{"formula": "a-In₂₀Ge₂₃Te₂₈Se₂₉ (at.%)", "xc": "ML-DFT (r2SCAN)", "remark": "a learned potential made the glass", "static dielectric constant": 22.4}
{"formula": "a-Cr₁₈Ge₃₀S₅₂ (at.%)", "xc": "ML-DFT (r2SCAN)", "remark": "a learned potential made the glass", "static dielectric constant": 13.2}
{"formula": "a-Lu₂O₃–B₂O₃ (63 mol% Lu₂O₃, 37 mol% B₂O₃)", "xc": "ML-DFT (r2SCAN)", "remark": "a learned potential made the glass", "static dielectric constant": 11.4}
{"formula": "amorphous Ta85Pb15 oxide", "xc": "ML-DFT (r2SCAN)", "remark": "a learned potential made the glass", "static dielectric constant": 20.0}